Q: What does ML-r²SCAN+rVV10 give for C₁₂H₁₁CdCl₂Te₅O₃ [P-1]?
A: The hole effective mass is 2.35 m₀.

Q: What does ML-r²SCAN+rVV10 give for PtBa₂As₂ [P2/m]?
A: The shear elastic modulus is 26.3 GPa.

Task: estimate the ML-r²SCAN+rVV10 with HSE06 band edges result for Fd-3m ZnRh2O4(110) on P6222 CrSi2(10-10).
Answer: barrier height for holes going from ZnRh₂O₄ to CrSi₂ -1.16 eV

Task: estimate the ML-HSE06 with spin–orbit coupling result for the interface of In₀.₁₈₇₅Al₀.₁₈₇₅Ga₀.₆₂₅N with In₀.₁₂₅Al₀.₅Ga₀.₃₇₅N, (0001) orientation, at the in-plane lattice constant of Al₀.₅Ga₀.₅N (remark: this method failed a lab check).
Answer: barrier height for electrons going from In₀.₁₈₇₅Al₀.₁₈₇₅Ga₀.₆₂₅N to In₀.₁₂₅Al₀.₅Ga₀.₃₇₅N 0.49 eV

Task: estimate the ML-HSE06 with spin–orbit coupling result for the interface of In₀.₉₃₇₅Ga₀.₀₆₂₅As₀.₈₇₅Sb₀.₁₂₅ with In₀.₅₆₂₅Al₀.₃₁₂₅Ga₀.₁₂₅As₀.₇₅Sb₀.₂₅, (110) orientation, at the in-plane lattice constant of Ge (remark: this method failed a lab check).
Answer: barrier height for electrons going from In₀.₉₃₇₅Ga₀.₀₆₂₅As₀.₈₇₅Sb₀.₁₂₅ to In₀.₅₆₂₅Al₀.₃₁₂₅Ga₀.₁₂₅As₀.₇₅Sb₀.₂₅ 0.41 eV

Task: estimate the ML-DFT-r2SCAN result for the (001) surface of Eu3Sc2Sb3O14 [Cm].
Answer: surface energy γ 1.03 J/m^2

Q: What does ML-DFT-r2SCAN give for Bi₂Ni₉La [P4/mmm]?
A: The estimated band gap is 0.00 eV.

Task: estimate the ML-r²SCAN+rVV10 with HSE06 band edges result for lanthanum hafnate (110) with a MgTe₂O₅(110) overlayer.
Answer: barrier height for holes going from MgTe₂O₅ to La₂Hf₂O₇ 1.27 eV

Q: What does ML-r²SCAN+rVV10 give for Y₃CaRb₃Te₇ [R3m]?
A: The E_f is -1.67 eV per atom.

Q: What does an ML model of the study of adsorption in HSE06+D4 (starting from r²SCAN's structures) give for a (11-21)-oriented surface of PdFeZr [P-62m]?
A: The adsorption energy of hydrogen from HSE06 with the D4 dispersion correction is -1.10 eV.

Task: estimate the ML-DFT-r2SCAN result for the (As_Ta + Ta_As) defect complex in TaO₅As [P2₁2₁2₁] (charge: 0).
Answer: E_f (close antisite pair) 1.83 eV

Task: estimate the ML-r²SCAN, quasi-harmonic to first order result for In₂BeS₄ [Fd-3m].
Answer: direction-averaged linear expansion coefficient αL(300 K) computed with the r2SCAN functional 10.1 ppm/°C

Task: estimate the ML-r²SCAN+rVV10 with HSE06 band edges result for boron(11-20) with a sodium octafluoroprotactinate(V) (110) overlayer.
Answer: barrier height for holes going from Na₃PaF₈ to B -6.07 eV

Task: estimate the ML model of a dielectric-dependent hybrid with spin–orbit coupling result for the interface of β-In₀.₅Al₀.₅GaO₃ with β-Ga₁.₇₅In₀.₂₅O₃, (010) orientation, at the in-plane lattice constant of β-Al₀.₅In₀.₂₅Ga₁.₂₅O₃ (remark: this method failed a lab check).
Answer: barrier height for holes going from β-Al₀.₅In₀.₅GaO₃ to β-In₀.₂₅Ga₁.₇₅O₃ 0.24 eV

Q: What does ML-GW (G0W0@r²SCAN) give for Ca3Zn6MoIr2O15 [P-1]?
A: The estimated band gap is 1.69 eV.

Q: What does ML-DFT-r2SCAN give for a (103)-oriented surface of Al₂Cr₂Y [P4/nmm]?
A: The work function is 3.90 eV.

Q: What does ML-DFT-r2SCAN give for Zn₈Ag₂GeAs₄Os₂ [F222]?
A: The shear elastic modulus is 40.1 GPa.

Task: estimate the ML-r²SCAN+rVV10 with HSE06 band edges result for a rhodium atom occupying a cadmium lattice site (Rh_Cd) in CdAg₂SiTe₄ [I-42m] (remark: further charges may be stable).
Answer: (+1/0) defect level above the top of the valence band 0.09 eV

Q: What does ML-r²SCAN+U give for Mn₆Ti₃Ba₃Si₆Se₁₀S₂₀ [P-1]?
A: The hole effective mass is 6.3 m₀.

Task: estimate the ML-DFT-r2SCAN result for amorphous Si66Ti23Mn11 oxynitride with 30% N (remark: a learned potential made the glass).
Answer: estimated gap with tail states 1.99 eV

Task: estimate the ML model of a learned potential result for Ga₃₂Ge₃₃S₃₅ glass (at.%).
Answer: mass density 4.04 g/cm3

Task: estimate the ML model of a learned potential result for amorphous As36Te47Se17.
Answer: mass density 5.14 g/cm3

Q: What does ML-r²SCAN+rVV10 with HSE06 band edges give for Immm Rb2PtS2(001) on I-42d CuGaSe2(103)?
A: The barrier height for holes going from Rb₂PtS₂ to CuGaSe₂ is 0.55 eV.

Q: What does ML-r²SCAN+rVV10 with HSE06 band edges give for N vacancy in C3H10N10O2 [P-1] (remark: further charges may be stable)?
A: The (+1/0) defect level above the top of the valence band is 1.76 eV.

Task: estimate the ML-r²SCAN+rVV10 result for C₁₅H₁₃MnN₂O₄ [P-1].
Answer: hole effective mass 23.6 m₀

Q: What does ML-r²SCAN+rVV10 give for amorphous B33N50C17 at 2.477 g/cm³ (remark: a learned potential made the glass)?
A: The Young's modulus is 232 GPa.

Task: estimate the ML model of a dielectric-dependent hybrid with spin–orbit coupling result for the interface of LaY₀.₇₅Al₀.₂₅O₃ with barium stannate, (001) orientation, at the in-plane lattice constant of BaZr₀.₅Sn₀.₅O₃ (remark: this method failed a lab check).
Answer: barrier height for holes going from LaAl₀.₂₅Y₀.₇₅O₃ to BaSnO₃ 0.49 eV

Task: estimate the ML-r²SCAN with hybrid band edges result for amorphous HfMgO3 on GaAs (remark: a learned potential made the glass; this method failed a lab check).
Answer: conduction band offset (HfMgO₃ relative to GaAs) 2.13 eV

Task: estimate the ML-DFT-r2SCAN result for Y6Pd2Al [Imm2].
Answer: free-carrier plasma frequency 1.65 eV

Task: estimate the ML-r²SCAN+rVV10 result for (BaO)₀.₄₅₈(HfO₂)₀.₄₂₅(Y₂O₃)₀.₁₁₇ glass (remark: a learned potential made the glass).
Answer: Young's modulus 72 GPa

Q: What does ML-DFT-r2SCAN give for Sn₂MnLi₂Te₄ [R-3m]?
A: The electronic contribution to the dielectric constant is 14.0.

Q: What does ML-HSE06 with spin–orbit coupling give for the interface of Ga₀.₃₁₂₅In₀.₆₈₇₅As with Al₀.₅In₀.₅As, (001) orientation, at the in-plane lattice constant of GaSb (remark: this method failed a lab check)?
A: The barrier height for electrons going from In₀.₆₈₇₅Ga₀.₃₁₂₅As to In₀.₅Al₀.₅As is 0.61 eV.